Estimated by a model fitted to DFT

estimated hybrid DFT (HSE06) predicts that Nbᵢ diffusion in 4H-carborundum (q=+1) has a migration barrier of 2.95 eV.
ML-estimated hybrid DFT (HSE06) gives a vacancy of Hf next to interstitial Cu in monoclinic HfO2 (space group P21/c) (remark: shallow levels aren't counted) a transition level above valence band (-1/-2) of 1.9 eV.
ML-estimated hybrid DFT (HSE06) gives La on Zr's site next to Se on O's site in monoclinic ZrO2 (space group P21/c) a binding energy (positive if they attract) (La_Zr(+1) + Se_O(+4) → La_Zr–Se_O(+5)) of 1.3 eV.